Estimated by a model fitted to DFT

monoclinic hafnium(IV) oxide (#14), Y atom occupying a Hf lattice site adjacent to a Be atom occupying a Hf lattice site
functional: ML-estimated HSE06 hybrid DFT
complex binding energy ((Be_Hf–Y_Hf) (q = +1) formed from Be_Hf (q = +1) + Y_Hf (q = 0), > 0 is attractive): 1.39 eV

zircon-type ZrSiO4, Mn atom occupying a Zr lattice site adjacent to an Al atom occupying a Si lattice site
functional: estimated HSE06 hybrid DFT
remark: shallow levels aren't counted
(−3/−2) CTL above the VBM: 4.15 eV

hexagonal boron nitride, diffusion of interstitial Au, q = 0
functional: ML-HSE06 hybrid DFT
migration barrier: 0.25 eV

β-trisilicon tetranitride, vacancy-mediated S diffusion on the N sublattice, q = 0
functional: ML-r2SCAN meta-GGA
migration barrier: 5.1 eV

zircon-type hafnium(IV) silicate, La atom occupying a Hf lattice site adjacent to a K atom occupying a Hf lattice site
functional: ML-predicted HSE06 hybrid DFT
complex binding energy ((K_Hf–La_Hf) (q = +1) formed from K_Hf (q = +1) + La_Hf (q = 0), > 0 is attractive): 0.24 eV

β-gallium sesquioxide, Se atom occupying an O lattice site adjacent to a C atom occupying an O lattice site
functional: ML-HSE06 hybrid DFT
complex binding energy ((C_O–Se_O) (q = +2) formed from C_O (q = +2) + Se_O (q = 0), > 0 is attractive): 0.67 eV

zinc-blende indium monophosphide, vanadium interstitial adjacent to a F atom occupying a P lattice site
functional: estimated HSE06 hybrid DFT
complex binding energy (neutral pair from neutral constituents, > 0 is attractive): 1.21 eV

monoclinic zirconium(IV) oxide, Zr-site vacancy adjacent to a Mg atom occupying a Zr lattice site
functional: ML-predicted HSE06 hybrid DFT
complex binding energy ((Mg_Zr–V_Zr) (q = -4) formed from Mg_Zr (q = -2) + V_Zr (q = -2), > 0 is attractive): 0.16 eV

cubic boron monoarsenide (#216), B-site vacancy adjacent to a Zn atom occupying a B lattice site
functional: ML-predicted HSE06 hybrid DFT
remark: shallow levels aren't counted
(−1/+1) CTL above the VBM: 0.38 eV

wurtzite zinc monoxide (#186), Nb atom occupying a Zn lattice site adjacent to a Cd atom occupying a Zn lattice site
functional: surrogate HSE06 hybrid DFT
remark: shallow levels aren't counted
(+2/+3) CTL below the CBM: 1.03 eV

zinc-blende gallium(III) antimonide, C interstitial adjacent to a Lu atom occupying a Ga lattice site
functional: estimated HSE06 hybrid DFT
remark: shallow levels aren't counted
(−2/0) CTL above the VBM: 0.68 eV

cubic CaF2 (calcium difluoride) (#225), Zr atom occupying a Ca lattice site adjacent to a Sr atom occupying a Ca lattice site
functional: ML-predicted HSE06 hybrid DFT
complex binding energy ((Sr_Ca–Zr_Ca) (q = -1) formed from Sr_Ca (q = 0) + Zr_Ca (q = -1), > 0 is attractive): 0.25 eV